Rough figures, taken from calculations and perturbed at random

When Al on Si's site next to Cl on C's site in 4H-SiC [P63mc] is calculated with approximate HSE06, the E_b (energy released on pairing) for (Al_Si-Cl_C)²⁻ from Al_Si⁻ + Cl_C⁻ is 0.49 eV.
When Al_Ga–Be_Ga in beta-Ga2O3 is calculated with approximate HSE06, the E_b (energy released on pairing) for (Al_Ga-Be_Ga)⁰ from Al_Ga⁰ + Be_Ga⁰ is -0.04 eV.
We ran approximate HSE06 on Al_Si–N_O in sinoite (Si2N2O) and found that its E_b (energy released on pairing) for (Al_Si-N_O)⁻ from Al_Si⁻ + N_O⁰ is -0.25 eV.
When F_O–Sc_Hf in ordered Hf0.5Zr0.5O2 [Pc] (an ordered alloy) is calculated with approximate HSE06, the E_b (energy released on pairing) for Fermi energy at the conduction band edge is 0.18 eV.
We ran approximate HSE06 on Al_Zr–N_O in baddeleyite (ZrO2) and found that its E_b (energy released on pairing) for (Al_Zr-N_O)³⁺ from Al_Zr⁻ + N_O⁴⁺ is 2.91 eV.
When interstitial ruthenium diffusion in ordered In0.5Ga0.5As [P-4m2] (ordered zinc-blende, charge state +1, unpaired electrons: 1) is calculated with approximate HSE06 (remark: The search reached its limit of time before it had tried every likely hop, so a lower path is likelier than usual), the E_mig within the (0 0 1) plane is 0.41 eV.
We ran approximate HSE06 on O on N's site next to Zn on Al's site in wurtzite AlN [P63mc] and found that its donor level (+/0) above E_v is 0.02 eV.
When F on O's site next to La on Hf's site in HfSiO4 [I41/amd] is calculated with approximate HSE06 (remark: the host may rearrange around F_O–La_Hf(-2)), the transition level (0/2-) below E_c is 1.33 eV.
We ran approximate HSE06 on C_N–H_i in β-Si3N4 [P6_3/m] and found that its transition level (2+/0) above E_v is -0.21 eV.
We ran approximate HSE06 on C on O's site next to Zr on Hf's site in HfO2 [Pca21] and found that its transition level (3+/+) above E_v is 2.56 eV.
We ran approximate HSE06 on Nb_W–Va_S in 2H-WS2 [P6_3/mmc] and found that its E_b (energy released on pairing) for (Nb_W-Va_S)⁻ from Nb_W⁻ + Va_S⁰ is 0.39 eV.
When F on N's site next to In on Ga's site in wurtzite GaN [P63mc] is calculated with approximate HSE06, the E_b (energy released on pairing) for (F_N-In_Ga)⁰ from F_N⁰ + In_Ga⁰ is 0.47 eV.
We ran approximate HSE06 on Ga_Si–N_O in α-quartz SiO2 and found that its acceptor level (0/-) below E_c is 4.66 eV.
We ran approximate HSE06 on S_N–Va_N in c-BN (remark: S_N–v_N(-2) can rearrange into a lower defect; S_N–v_N(-2) has rearranged away from the named sites; S_N–v_N can rearrange into a lower defect; v_N can rearrange into a lower defect) and found that its E_b (energy released on pairing) for Fermi energy at the conduction band edge is 3.91 eV.
When Zn_Cu–H_i in Cu2O (copper oxide) [Pn-3m] is calculated with approximate HSE06, the acceptor ionization energy (0/-) is 2.07 eV.
When diffusion of the Sn_In-Va_In complex in InP (indium phosphide) [F-43m] (zinc-blende, charge state -2) is calculated with approximate r2SCAN, the migration barrier in all three dimensions is 1.42 eV.